# A fitted model's guesses for possibly hypothetical materials (not calculations)

1. Sc4Ni3Si (No. 25): ML-DFT-r2SCAN predicted E_g^SOC 0.00 eV
2. V4Cr3Ga (No. 123): ML-DFT-r2SCAN interband part of Im ε(ω) at a photon energy of 1 eV 30.4
3. VZrMo4 (No. 12): ML-DFT-r2SCAN crystallographic density D_x 8.99 g/cm^3
4. HfZnCo4 (No. 216): ML-DFT-r2SCAN spin polarization ratio at the Fermi level -60 %
5. Bi3O4(NO3)2 (No. 3): ML-r²SCAN+SOC CB spin splitting 16.4 meV
6. Y6Si9NiAu2 (No. 215): ML-DFT-r2SCAN lattice vibrational free energy at 1000 K -352 meV per atom
7. Pb5Pt2Ti3O15 (No. 25): ML-DFT-PBEsol volume per atom 13.1 Å³ per atom
8. KCdSb (No. 129), tellurium at the antimony position (TeSb): ML-DFT-HSE06 (remark: further charges may be stable) (+/0) level's depth below the conduction band minimum 0.00 eV